amorphous Hf-P-Sc-O (cation ratio Hf:P:Sc = 67:28:5)
functional: ML-r²SCAN
remark: a learned potential made the glass
dielectric constant κ (static): 12.6

NbN/ZnO(0001̄)
functional: ML-r²SCAN
energy per unit interface area: -1.38 J/m2

VB2 on CdZnTe2(110)
functional: ML-r²SCAN
energy per unit interface area: 1.73 J/m2

interface of β-Al₁.₂₅In₀.₅Ga₀.₂₅O₃ with β-Al₀.₅Ga₁.₅O₃ grown on β-Al₁.₅In₀.₂₅Ga₀.₂₅O₃(010)
functional: an ML model of a dielectric-dependent hybrid with spin–orbit coupling
remark: this method failed a lab check
VBO (β-Al₁.₂₅In₀.₅Ga₀.₂₅O₃ relative to β-Al₀.₅Ga₁.₅O₃): -0.17 eV